Approximate values from a learned model for known or invented materials (not first-principles results):

[ML-r²SCAN] YCr₃AsRu₂C₂ (#164): interband ε2 (2 eV) = 23.4
[ML-r²SCAN] Y₂ZrCu (#123): interband ε2 (2 eV) = 16.0
[ML-r²SCAN] Ir₃Ge₄ (#166): interband ε2 (2 eV) = 14.8
[ML-r²SCAN] Pt₁₂CuSn₃ (#123): interband ε2 (2 eV) = 36.7
[ML-r²SCAN] Ca3Ag4Ge4 (I-43m): interband ε2 (2 eV) = 14.7
[ML-r²SCAN] ordered MnRu₂Sn₀.₅Ge₀.₅ (#166): interband ε2 (2 eV) = 23.3
[ML-r²SCAN] MgLaPd₂Al₄ (#38): interband ε2 (2 eV) = 19.5
[ML-r2SCAN+rVV10] BaPd₂GeSe₄ (#23): interband ε2 (2 eV) = 6.06
[ML-r²SCAN] Zr3Sr3IrSb2 (Pmmm): interband ε2 (2 eV) = 12.0
[ML-r²SCAN] TaCo3Zn2 (Cmmm): interband ε2 (2 eV) = 23.8
[ML-r²SCAN] Ra₃Sn₄Bi (#140): interband ε2 (2 eV) = 17.2
[ML-r²SCAN] Sc₃Zn (#74): interband ε2 (2 eV) = 17.0
[ML-r²SCAN] Sr₂N₇Zn (#115): interband ε2 (2 eV) = 1.89
[ML-r2SCAN+rVV10] Y₆Sb₅S (#12): interband ε2 (2 eV) = 11.2
[ML-r²SCAN] Sr₂AgAuCr₂ (#187): interband ε2 (2 eV) = 12.9
[ML-r²SCAN] La₃YGa₅PRh (#10): interband ε2 (2 eV) = 17.9
[ML-r²SCAN] ordered Y₅MgSi₂.₅Sn₀.₅Au₄ (#69): interband ε2 (2 eV) = 17.1
[ML-r2SCAN+rVV10] Y₃RuSb₄ (#194): interband ε2 (2 eV) = 15.0
[ML-r²SCAN] Al16Cu49Sn8Ir7 (I4/mmm): interband ε2 (2 eV) = 17.1
[ML-r2SCAN+rVV10] Nb₃CrCu₆Te₁₁ (#115): interband ε2 (2 eV) = 9.9
[ML-r²SCAN] Sc₁₂Mn₂₈CuNi₇ (#65): interband ε2 (2 eV) = 20.2
[ML-r²SCAN] Mn₈Zn (#139): interband ε2 (2 eV) = 14.4
[ML-r²SCAN] LaAuPd2 (P-43m): interband ε2 (2 eV) = 14.6
[ML-r²SCAN] BaCa₄Zn (#51): interband ε2 (2 eV) = 6.8